Surrogate-model predictions

{"compound": "monoclinic HfO2", "system": "complex of sodium in an interstitial position and indium on the hafnium site", "method": "ML-estimated DFT-HSE06", "remark": "shallow levels aren't counted", "(+1/0) charge transition level above the VBM [eV]": 0.33}